1. AlxGa1−xSb (x = 0.25)/AlSb heterojunction, coherently strained to (001)-oriented In0.875Al0.125As: ML-HSE06 with spin–orbit coupling (remark: this method failed a lab check) conduction band lineup (second layer measured from the first layer) 0.07 eV
2. H14C7N2O4 (P21): ML-r²SCAN+rVV10 average electron effective mass 6.8 m0
3. LiVSeS (P63mc): ML-r²SCAN hole effective mass m_h* 2.80 m0
4. InNdSb2 (I-42d), neutral In vacancy (VIn), In-rich: ML-r²SCAN E_form 1.30 eV
5. fcc platinum, dilute V solute: ML-r²SCAN solution enthalpy referenced to the pure solute element -2.62 eV
6. RuRhNaO4 (Pnma): ML-r²SCAN average electron effective mass 2.9 m0
7. Al0.5625Ga0.4375As/In0.25Al0.75As0.875Sb0.125 on InP(001): ML-HSE06 with spin–orbit coupling (remark: this method failed a lab check) valence band lineup (first layer measured from the second layer) 0.07 eV
8. Y2LiCuSi2 (Pmmm): ML-r²SCAN estimated electronic band gap 0.00 eV
9. AgMg(110) on LiTaO3(11−20) (lithium niobate structure): ML-r²SCAN+rVV10 (remark: this method failed a lab check) work of separation (WoS) 1.21 J m⁻²
10. Al2GaAg4(11-20) slab (P3m1): ML-GGA-PBEsol γ_surf 0.88 J m⁻²
11. CrKAs2OSe6 (C2): ML-r²SCAN hole effective mass m_h* 2.30 m0
12. Hf3Ta3Ti2Si3Sn3 (P-3m1): ML-r²SCAN rigidity modulus 80 GPa